Read every value below as a machine-learned estimate of what the stated method would give, not as a calculation or measurement. Some random noise has been added.

For the Fe_i defect at the junction of ScB₂ and Si (100) (remark: an idealized interface), we find the ML-predicted r2SCAN meta-GGA dopant segregation energy to be -2.6 eV.
Note on substitutional zinc sitting between the Hf₄CuSi₄ film and the SiGe (110) surface (remark: an idealized interface): segregation energy (minimum dopant energy over interface sites minus its energy within the semiconductor) with ML-predicted r2SCAN meta-GGA is about -1.4 eV.
Method: ML-predicted r2SCAN meta-GGA; property: bulk-to-interface transfer energy (dopant energy at the best interface site minus that in the semiconductor); structure: a single niobium interstitial at the buried interface of Lu₂O₃-covered Ge (100) (remark: an idealized interface; a learned potential made the glass); value: -4.4 eV.
With the ML-predicted r2SCAN meta-GGA functional, the minimum segregation energy (interface minus semiconductor interior, at the most favourable site) for an interface between Mo₃Si (A15) and SiGe (110) containing the As_Si substitutional defect (remark: an idealized interface) works out to -0.7 eV.
Turning to nitrogen at an interstitial site sitting between the Hf₀.₇Ga₀.₃O₁.₈₅ film and the SiGe₃ (001) surface (remark: an idealized interface; a learned potential made the glass), the ML-predicted r2SCAN meta-GGA interface segregation energy (lowest-energy interface site minus semiconductor bulk site) amounts to -2.16 eV.
Note on interstitial lithium sitting between the Hf₀.₇Al₀.₃O₁.₅₉N₀.₁₈ film and the SiGe (100) surface (remark: an idealized interface; a learned potential made the glass): segregation energy (best interface site versus semiconductor bulk, negative values favour pile-up) with ML-predicted r2SCAN meta-GGA is -2.1 eV.
ML-predicted r2SCAN meta-GGA | HfNi₂Si₂ (relaxed from COD 1539240) on Si (111) with a single nickel interstitial at the interface (remark: an idealized interface) | segregation energy (energy change on moving the dopant from inside the semiconductor to its most stable interface site) | -1.9 eV
Entry for VNi₂Ga on SiGe (110) with the Te_Si substitutional defect at the interface (remark: an idealized interface): ML-predicted r2SCAN meta-GGA segregation energy (final minus initial energy as the dopant leaves the semiconductor interior for the best interface site) = about -1.41 eV.
ML-predicted r2SCAN meta-GGA predicts the segregation energy (negative when the best interface site is more stable than a site inside the semiconductor) for an extra ruthenium atom between lattice sites at the boundary between SiGe (110) and a film of Gd (remark: an idealized interface) to be -5.3 eV.
[ML-predicted r2SCAN meta-GGA] The minimum segregation energy (interface minus semiconductor interior, at the most favourable site) for the Ag_i defect at the boundary between Ge (100) and a film of HfO₂ (remark: an idealized interface; a learned potential made the glass) is -1.21 eV.
Our ML-predicted r2SCAN meta-GGA estimate of the segregation energy (negative when the best interface site is more stable than a site inside the semiconductor) for silver at an interstitial site placed at the Zr-on-Si (111) interface (remark: an idealized interface) is -2.23 eV.
Checked the ML-predicted r2SCAN meta-GGA segregation energy (final minus initial energy as the dopant leaves the semiconductor interior for the best interface site) for carbon at a site normally held by Si at an interface site in the CaBi₂/Si (100) stack (remark: an idealized interface) and got -0.37 eV.
The ML-predicted r2SCAN meta-GGA prediction for the bulk-to-interface transfer energy (dopant energy at the best interface site minus that in the semiconductor) of the Y₃Au₂ (relaxed from COD 2018283)/Si (100) interface with the Te_Si substitutional defect (remark: an idealized interface) is -2.9 eV.
